Properties predicted by machine learning for materials that may not exist (not first-principles results):

Fe₂AgGaSe₅ [Cmc2₁], Ag vacancy (V_Ag), at the defect's most favorable μ limit
functional: ML-r²SCAN+rVV10 with HSE06 band edges
remark: further charges may be stable
formation energy (charge 0, Fermi level at VBM): 0.67 eV

CaAl₂O₄ [Fd3̄m], for T = 300 K
functional: ML-DFT (r2SCAN)
lattice thermal conductivity κL for 100 nm grains: 6.3 W m-1 K-1

Sr₅InSbSe₁₀ [C2]
functional: ML-r²SCAN+rVV10 shifted to the HSE06 gap
lowest photon energy with direct absorption coefficient α_dir ≥ 10 μm⁻¹: 2.15 eV

Ba2IrSe4 [C2/c]
functional: ML-DFT (r2SCAN)
Fermi-level spin polarization magnitude: 10.6 %

SrCuZn₆ [Cmce]
functional: ML-DFT (r2SCAN)
spectral extent of optical hyperbolicity: 0.000 eV

Ra₃Zn₈H₃S₆Cl₇ [P312]
functional: ML-r²SCAN+rVV10
average acoustic velocity: 2.27 km/s

Ag₂MgScF₇ [Imm2]
functional: ML-DFT (r2SCAN)
maximum polar-mode LO frequency ωLO: 607 cm-1

Ba₂AgY [P2₁/m]
functional: ML-DFT (r2SCAN)
imaginary permittivity ε″ at 633 nm: 11.1

Zr₇TiO₁₆ [P1], for T = 300 K
functional: ML-DFT (r2SCAN)
phonon frequency below which 90% of the heat is carried: 227 cm-1

ZrVPd₂ [P4/mmm]
functional: ML-DFT (r2SCAN)
⟨ε2^inter⟩ (800–2500 nm): 46.0

YAg (100) (Pm3̄m)/Ta₃N₅ (001) (Cmcm)
functional: ML-r²SCAN+rVV10
shortest interfacial contact distance: 2.27 angstrom

TbAsS [Pnma]
functional: ML-DFT (r2SCAN)
remark: 4f levels left out
∂Eg/∂p: -19 meV/GPa

Dy₄GaS₂ [Cmcm]
functional: ML-DFT (r2SCAN)
E_coh (SOC): 5.11 eV/atom

CrPoAt [Pnnm], at 300 K
functional: ML-r²SCAN+rVV10
thermal-conductivity-weighted median phonon group velocity: 1.25 km/s

Ga₈Ta₆O₂₇F [P1]
functional: ML-r²SCAN shifted to the HSE06 gap
birefringence Δn at long wavelengths: 0.225

Sr₆Zr₂Ge₃Bi₂Sb₆ [P3̄]
functional: ML-r²SCAN+rVV10
imaginary permittivity ε″ at 633 nm: 13.3